{"formula": "amorphous GaSbTeSe (atomic ratio Ga:Sb:Te:Se = 28:14:12:46)", "xc": "ML-r²SCAN+D3", "remark": "a learned potential made the glass", "predicted Eg excluding tail states [eV]": 1.68}
{"formula": "amorphous As68Al17La15 oxynitride with 26% N", "xc": "ML-HSE06 hybrid DFT", "remark": "a learned potential made the glass", "predicted bandgap with tail states [eV]": 3.70}
{"formula": "amorphous As32Si14Se30S24", "xc": "ML-r²SCAN+D3", "remark": "a learned potential made the glass", "predicted Eg excluding tail states [eV]": 2.01}
{"formula": "amorphous Si–Ta–Sc–O–N (16.1 at.% Si, 11.1 at.% Ta, 6.4 at.% Sc, 60.5 at.% O and 6 at.% N)", "xc": "ML-HSE06 hybrid DFT", "remark": "a learned potential made the glass", "predicted bandgap with tail states [eV]": 4.40}
{"formula": "amorphous Ge32Si5Se41Ga22", "xc": "ML-HSE06 hybrid DFT", "remark": "a learned potential made the glass", "predicted Eg excluding tail states [eV]": 1.93}
{"formula": "amorphous Si–La–Al–O–N (26.1 at.% Si, 7.1 at.% La, 6.3 at.% Al, 36.9 at.% O and 23.6 at.% N)", "xc": "ML-HSE06 hybrid DFT", "remark": "a learned potential made the glass", "predicted bandgap with tail states [eV]": 4.33}
{"formula": "amorphous Ti53Se47 oxide", "xc": "ML-HSE06 hybrid DFT", "remark": "a learned potential made the glass", "predicted bandgap with tail states [eV]": 3.89}
{"formula": "amorphous AsSbTe (atomic ratio As:Sb:Te = 9:19:72)", "xc": "ML-HSE06 hybrid DFT", "remark": "a learned potential made the glass", "predicted Eg excluding tail states [eV]": 1.13}
{"formula": "amorphous GeS (atomic ratio Ge:S = 31:69)", "xc": "ML-r²SCAN+D3", "remark": "a learned potential made the glass", "predicted Eg excluding tail states [eV]": 2.39}
{"formula": "amorphous Ta–Al–O–N (18.5 at.% Ta, 17.7 at.% Al, 45.9 at.% O and 17.9 at.% N)", "xc": "ML-HSE06 hybrid DFT", "remark": "a learned potential made the glass", "predicted bandgap with tail states [eV]": 3.54}
{"formula": "amorphous Si–Sc–Ti–O (26.7 at.% Si, 5.5 at.% Sc, 2.1 at.% Ti and 65.8 at.% O)", "xc": "ML-HSE06 hybrid DFT", "remark": "a learned potential made the glass", "predicted bandgap with tail states [eV]": 5.09}
{"formula": "amorphous Si69Al31 oxynitride with 14% N", "xc": "ML-r2SCAN meta-GGA", "remark": "a learned potential made the glass", "predicted bandgap with tail states [eV]": 4.02}
{"formula": "amorphous Si–La–Al–O–N (23.9 at.% Si, 7.6 at.% La, 6.5 at.% Al, 48.4 at.% O and 13.7 at.% N)", "xc": "ML-r2SCAN meta-GGA", "remark": "a learned potential made the glass", "predicted bandgap with tail states [eV]": 3.46}
{"formula": "amorphous Al–Sc–Sn–O (24.9 at.% Al, 12.3 at.% Sc, 2.4 at.% Sn and 60.5 at.% O)", "xc": "ML-r2SCAN meta-GGA", "remark": "a learned potential made the glass", "predicted bandgap with tail states [eV]": 3.88}
{"formula": "a-As20Te18Se37S25 (at.%)", "xc": "ML-HSE06 hybrid DFT", "remark": "a learned potential made the glass", "predicted Eg excluding tail states [eV]": 1.92}
{"formula": "amorphous GeAsSeS (atomic ratio Ge:As:Se:S = 24:40:21:15)", "xc": "ML-r²SCAN+D3", "remark": "a learned potential made the glass", "predicted Eg excluding tail states [eV]": 1.45}
{"formula": "amorphous Ta–Si–Sr–Y–O–N (17.51 at.% Ta, 10.3 at.% Si, 5.84 at.% Sr, 0.69 at.% Y, 54.5 at.% O and 11.16 at.% N)", "xc": "ML-HSE06 hybrid DFT", "remark": "a learned potential made the glass", "predicted bandgap with tail states [eV]": 3.90}
{"formula": "amorphous Sb42Mg35Sc23 oxide", "xc": "ML-HSE06 hybrid DFT", "remark": "a learned potential made the glass", "predicted bandgap with tail states [eV]": 4.21}
{"formula": "amorphous Si–La–O–N (30.2 at.% Si, 7.1 at.% La, 46.4 at.% O and 16.3 at.% N)", "xc": "ML-HSE06 hybrid DFT", "remark": "a learned potential made the glass", "predicted bandgap with tail states [eV]": 4.57}
{"formula": "amorphous GeSiTeSe (atomic ratio Ge:Si:Te:Se = 33:16:16:35)", "xc": "ML-HSE06 hybrid DFT", "remark": "a learned potential made the glass", "predicted Eg excluding tail states [eV]": 1.76}
{"formula": "amorphous Ta54Si24Mg22 oxynitride with 16% N", "xc": "ML-r2SCAN meta-GGA", "remark": "a learned potential made the glass", "predicted bandgap with tail states [eV]": 2.99}
{"formula": "amorphous Sb65Mg35 oxynitride with 39% N", "xc": "ML-HSE06 hybrid DFT", "remark": "a learned potential made the glass", "predicted bandgap with tail states [eV]": 2.71}
{"formula": "amorphous AlSbTe (atomic ratio Al:Sb:Te = 13:6:81)", "xc": "ML-r²SCAN+D3", "remark": "a learned potential made the glass", "predicted Eg excluding tail states [eV]": 0.95}
{"formula": "amorphous GeSiAsTe (atomic ratio Ge:Si:As:Te = 16:8:19:57)", "xc": "ML-r²SCAN+D3", "remark": "a learned potential made the glass", "predicted Eg excluding tail states [eV]": 1.05}